ML-r2SCAN+rVV10 gives amorphous Al42Hf35Si23 oxide (remark: a learned potential made the glass) a formation energy of -3.32 eV per atom.
ML-r2SCAN+rVV10 gives Fr(OH)F2·H2O (010) in Cm a valence band maximum below the vacuum level of 6.44 eV.
ML-r2SCAN+rVV10 with HSE06 band edges predicts that Pm-3m TbMg(110) on Pbam PbZrO3(001) (remark: this method failed a lab check; 4f levels left out) has a Schottky barrier Φn of 0.09 eV.
ML-r2SCAN+rVV10 gives Be2ZnBi2P4 in P1 a bulk modulus K of 63 GPa.
ML-r²SCAN predicts that CrO6Sc3 (01-12) in R-3 has a valence band maximum below the vacuum level of 4.60 eV.
ML-r²SCAN gives the BeSi3–a-SiO2 interface (remark: a learned potential made the glass; this method failed a lab check) an effective work function of the metal on the dielectric of 3.95 eV.
ML-HSE06+SOC predicts that the Hg0.125Zn0.375Cd0.5S0.4375Se0.5625–Si0.375Ge0.625 heterointerface, coherently strained to (001)-oriented Si0.5Ge0.5 (remark: this method failed a lab check) has an Ev(Hg0.125Zn0.375Cd0.5S0.4375Se0.5625) - Ev(Si0.375Ge0.625) of -1.04 eV.
ML-r²SCAN predicts that the (151) surface of ZnNiSi3 in Cmmm has a work function of 4.62 eV.
ML-r²SCAN gives amorphous Si49H30N21 at 2.289 g/cm³ (remark: a learned potential made the glass) an εs of 10.2.
ML-HSE gives As2MgSi in Pmc21 an estimated energy band gap of 0.93 eV.
ML-r²SCAN predicts that FLuMoO4 in P1 has an electron effective mass m* of 3.1 m₀.
ML-r²SCAN predicts that non-crystalline Co-Zr-Ti-Hf (29 at.% Zr, 23 at.% Ti and 16 at.% Hf, balance Co) (remark: a learned potential made the glass) has a formation energy of -0.09 eV per atom.
ML-r2SCAN+U predicts that CeCsMo2O8 in P-3m1 has an electron effective mass m* of 2.07 m₀.
ML-r²SCAN gives the (001) surface of BaCa2Cr2Si2 in Immm a surface energy of 0.43 J/m^2.
ML-r²SCAN predicts that Er2Hf (100) in I4/mcm has a surface energy of 1.22 J/m^2.
ML-r2SCAN+rVV10 predicts that Hf25.3La14.9O33.5N26.3 glass (remark: a learned potential made the glass) has a material density of 8.34 g/cm³.